Estimates, from a fitted model

For each compound: ML-estimated bandgap [eV]; ML-estimated room-temperature thermal conductivity [W/(m K)]; ML-estimated volume per atom [Å³ per atom]; ML-estimated formation enthalpy [eV/atom]; ML-estimated highest zone-centre phonon frequency [cm⁻¹]
La4ICl3O4 = 5.21 2.72 20.8 -3.44 510
C4H4Rh0.3Br0.7 = 2.40 2.42 11.57 0.02 3300
Eu2AsBr = 1.34 1.86 31.4 -1.86 150
MgTi2(AsO5)2 = 3.24 3.20 12.02 -2.42 980
Sr2As3 = 1.03 1.35 28.0 -0.99 240
Pnma DyScSe3 = 1.33 1.27 23.8 -2.00 250
AlOBr = 6.38 5.6 18.42 -2.54 850
Sr8Si4Se15 = 2.99 0.92 27.9 -1.63 440